ML-r2SCAN+rVV10 predicts that a-Al₀.₆₆Si₀.₂₇Na₀.₀₇O₁.₅₆ (remark: a learned potential made the glass) has a per-atom formation energy of -3.1 eV atom⁻¹.
ML-r2SCAN+rVV10 predicts that amorphous yttrium hafnium oxynitride (Hf/(Y+Hf) = 0.43, N/(N+O) = 0.42) (remark: a learned potential made the glass) has a per-atom formation energy of -2.9 eV atom⁻¹.
ML-DFT-r2SCAN gives Fe₀.₈₅Nb₀.₀₈Al₀.₀₇ metallic glass (remark: a learned potential made the glass) a per-atom formation energy of 0.1 eV atom⁻¹.
ML-r2SCAN+rVV10 gives a-La₀.₄₃Al₀.₃₈Hf₀.₁₉O₁.₆ (remark: a learned potential made the glass) a per-atom formation energy of -3.6 eV atom⁻¹.
ML-r2SCAN+rVV10 predicts that a-Ga₀.₅₉Ti₀.₂₅Zr₀.₁₆O₁.₇ (remark: a learned potential made the glass) has a per-atom formation energy of -2.7 eV atom⁻¹.
ML-r2SCAN+rVV10 predicts that amorphous silicon-nitrogen-hydrogen (26 at.% Si, 34 at.% N and 40 at.% H, 2.366 g/cc) (remark: a learned potential made the glass) has a per-atom formation energy of -0.7 eV atom⁻¹.
ML-r2SCAN+rVV10 gives a-B₀.₈₁Si₀.₁₉O₁.₅₉ (remark: a learned potential made the glass) a per-atom formation energy of -2.6 eV atom⁻¹.
ML-r2SCAN+rVV10 gives amorphous silicon barium zirconium oxynitride (Ba/(Si+Ba+Zr) = 0.15, Zr/(Si+Ba+Zr) = 0.12, N/(N+O) = 0.64) (remark: a learned potential made the glass) a per-atom formation energy of -1.9 eV atom⁻¹.
ML-r2SCAN+rVV10 predicts that amorphous Al75Mg15La7Nb3 oxide (remark: a learned potential made the glass) has a per-atom formation energy of -3.2 eV atom⁻¹.
ML-r2SCAN+rVV10 gives a-Se₀.₆₁Sb₀.₂₁Ge₀.₁₁In₀.₀₇ (remark: a learned potential made the glass) a per-atom formation energy of -0.3 eV atom⁻¹.
ML-DFT-r2SCAN gives amorphous Ni55Ti24Al12P9 (remark: a learned potential made the glass) a per-atom formation energy of -0.5 eV atom⁻¹.
ML-r2SCAN+rVV10 gives a-Al₀.₄₅Hf₀.₃₉Si₀.₁₆O₁.₇₈ (remark: a learned potential made the glass) a per-atom formation energy of -3.4 eV atom⁻¹.